Predictions of a model fitted to DFT for known or invented materials (not simulated directly)

At the ML-r²SCAN+rVV10 with HSE06 band edges level, Al(110) (Fm-3m) on a Si2CN4(100) (Aea2) substrate (remark: this method failed a lab check) shows a ΦBn of 2.77 eV. At the ML-r²SCAN+rVV10 with HSE06 band edges level, Pbam Ti9Se2(010) on Pnma BaI2(100) (remark: this method failed a lab check) shows a ΦBn of 0.93 eV. According to ML-r²SCAN+rVV10 with HSE06 band edges, Ti6O(0001) (P-31c) on a CaO2(001) (I4/mmm) substrate (remark: this method failed a lab check) has a ΦBn of 2.53 eV. At the ML-r²SCAN+rVV10 with HSE06 band edges level, LaPb3(110) (Pm-3m) on a Bi2MoO6(110) (Pca21) substrate (remark: this method failed a lab check) shows a ΦBn of -0.02 eV. At the ML-r²SCAN+rVV10 with HSE06 band edges level, Ru(0001) (P63/mmc) on a MgTe(11-20) (P63mc) substrate (remark: this method failed a lab check) shows a ΦBn of 1.04 eV. At the ML-r²SCAN+rVV10 with HSE06 band edges level, ThRh3(100) (Pm-3m) on a ZnTe(100) (F-43m) substrate (remark: this method failed a lab check) shows a ΦBn of 1.50 eV. At the ML-r²SCAN+rVV10 with HSE06 band edges level, TmIn3(100) (Pm-3m) on a MgSe2(100) (Pa-3) substrate (remark: this method failed a lab check; 4f levels left out) shows a ΦBn of 1.31 eV. At the ML-r²SCAN+rVV10 with HSE06 band edges level, VB2(10-12) (P6/mmm) on an AlInP2(001) (P-4m2) [zincblende (100)] substrate (remark: this method failed a lab check) shows a ΦBn of 0.98 eV. According to ML-r²SCAN+rVV10 with HSE06 band edges, Pnma Co2Si(001) on P-3m1 MgBr2(0001) (remark: this method failed a lab check) has a ΦBn of 1.53 eV. At the ML-r²SCAN+rVV10 with HSE06 band edges level, P63/mmc Pt2B(0001) on Cmce Ba5Sb4(201) (remark: this method failed a lab check) shows a ΦBn of 0.28 eV. At the ML-r²SCAN+rVV10 with HSE06 band edges level, Fm-3m ErAs(100) on Ia-3d Y3Al5O12(100) (remark: this method failed a lab check; 4f levels left out) shows a ΦBn of 2.01 eV. At the ML-r²SCAN+rVV10 with HSE06 band edges level, NbRh3(100) (Pm-3m) on a CaP(10-10) (P-62m) substrate (remark: this method failed a lab check) shows a ΦBn of 0.33 eV. According to ML-r²SCAN+rVV10 with HSE06 band edges, Dy(10-10) (P63/mmc) on a BaTe(100) (Fm-3m) substrate (remark: this method failed a lab check; 4f levels left out) has a ΦBn of 0.06 eV. According to ML-r²SCAN+rVV10 with HSE06 band edges, Ti2AlN(0001) (P63/mmc) on a KDyS2(10-14) (R-3m) substrate (remark: this method failed a lab check; 4f levels left out) has a ΦBn of 0.25 eV. At the ML-r²SCAN+rVV10 with HSE06 band edges level, Ti3AlN(100) (Pm-3m) on a Li3Sb(110) (Fm-3m) substrate, coincidence cell 4 (remark: this method failed a lab check) shows a ΦBn of 0.31 eV. At the ML-r²SCAN+rVV10 with HSE06 band edges level, TiN(100) (Fm-3m) on an IrSb3(110) (Im-3) substrate (remark: this method failed a lab check) shows a ΦBn of 0.86 eV. According to ML-r²SCAN+rVV10 with HSE06 band edges, Fm-3m Au(111) on P-62m CaAgAs(10-10) (remark: this method failed a lab check) has a ΦBn of 0.18 eV. According to ML-r²SCAN+rVV10 with HSE06 band edges, ZrNi3(10-10) (P63/mmc) on a MoS2(0001) (R3m) substrate (remark: this method failed a lab check) has a ΦBn of 0.59 eV. According to ML-r²SCAN+rVV10 with HSE06 band edges, Cmcm YSi(111) on Pm-3m KMgF3(100) (remark: this method failed a lab check) has a ΦBn of 3.08 eV. At the ML-r²SCAN+rVV10 with HSE06 band edges level, Al(110) (Fm-3m) on a BaAgSb(11-20) (P63/mmc) substrate, coincidence cell 2 (remark: this method failed a lab check) shows a ΦBn of 0.25 eV. According to ML-r²SCAN+rVV10 with HSE06 band edges, P63/mmc Cd(0001) on Pm-3m BaSnO3(100) (remark: this method failed a lab check) has a ΦBn of -0.27 eV. According to ML-r²SCAN+rVV10 with HSE06 band edges, TaB2(0001) (P6/mmm) on a Sr2Si(100) (Pnma) substrate (remark: this method failed a lab check) has a ΦBn of 0.49 eV. At the ML-r²SCAN+rVV10 with HSE06 band edges level, YSe(100) (Fm-3m) on a PtS2(0001) (P-3m1) substrate (remark: this method failed a lab check) shows a ΦBn of 0.54 eV. At the ML-r²SCAN+rVV10 with HSE06 band edges level, RuO2(110) (P42/mnm) on a K2PdCl6(111) (Fm-3m) substrate (remark: this method failed a lab check) shows a ΦBn of 0.35 eV. At the ML-r²SCAN+rVV10 with HSE06 band edges level, Mg(10-10) (P63/mmc) on a BaSrTi2O6(100) (I4mm) [perovskite (110)] substrate, coincidence cell 3 (remark: this method failed a lab check) shows a ΦBn of 0.04 eV. According to ML-r²SCAN+rVV10 with HSE06 band edges, TaSb2(10-1) (C2/m) on a MgO(100) (Fm-3m) substrate (remark: this method failed a lab check) has a ΦBn of 4.81 eV. At the ML-r²SCAN+rVV10 with HSE06 band edges level, TmIn3(100) (Pm-3m) on a La4Ti3O12(0001) (R-3) substrate (remark: this method failed a lab check; 4f levels left out) shows a ΦBn of 0.32 eV. At the ML-r²SCAN+rVV10 with HSE06 band edges level, TaP(001) (I41md) on an AlInAs2(100) (P-4m2) [zincblende (110)] substrate, coincidence cell 4 (remark: this method failed a lab check) shows a ΦBn of 0.69 eV. According to ML-r²SCAN+rVV10 with HSE06 band edges, Pnnm Pd2B(110) on R3m BaTiO3(11-20) (remark: this method failed a lab check) has a ΦBn of 0.41 eV. According to ML-r²SCAN+rVV10 with HSE06 band edges, TiW(110) (Fd-3m) [bcc (110)] on a LaSF(001) (P4/nmm) substrate (remark: this method failed a lab check) has a ΦBn of -0.28 eV. At the ML-r²SCAN+rVV10 with HSE06 band edges level, Hf5Al3N(10-10) (P63/mcm) on a GeO2(110) (P42/mnm) substrate (remark: this method failed a lab check) shows a ΦBn of 0.03 eV. According to ML-r²SCAN+rVV10 with HSE06 band edges, HfGe2(010) (Cmcm) on a CaO(100) (Fm-3m) substrate (remark: this method failed a lab check) has a ΦBn of 1.37 eV.